formula, symmetry, method, remark, predicted band gap [eV]
PbSm2ZrS7, "P4_122, #91", ML-DFT-HSE06, 4f levels left out, 1.09
MgFeCu4Cl12, "P4_2/mmc, #131", ML-DFT-HSE06, -, 0.13
KRbAl2O4, Immm, ML-DFT-HSE06, -, 5.45
BaSrAgBrSe2, "Cmcm, #63", ML-DFT-HSE06, -, 2.78
SrB2O4, "P2_1, #4", ML-HSEsol, -, 7.71
LiCd2ScS4, P2/m, ML-DFT-HSE06, -, 2.26
C15H13ClN4Te, P-1, ML-DFT-HSE06, -, 2.67
Cs4K6SnTe6Pb11, "P-1, #2", ML-DFT-HSE06, -, 1.00
GaCrNbO6, P42nm, ML-DFT-HSE06, -, 1.84
Mg8Hg8Zn16SSe31, "Cm, #8", ML-HSEsol, -, 1.83
Ca2ZrO4, "P4_122, #91", ML-DFT-HSE06, -, 5.96
SnMo31S64, "P-6m2, #187", ML-DD-r2SCANH with spin-orbit coupling, -, 0.69
LiSnSi2P3, "Pnma, #62", ML-DFT-HSE06, -, 1.40
CaTh4P5, I4/m, ML-DFT-HSE06, -, 0.00
Ra4Ga4Sb4Te21, "P4/mnc, #128", ML-DFT-HSE06, -, 1.19
Sr3SbAs, "Pmmn, #59", ML-DFT-HSE06, -, 1.32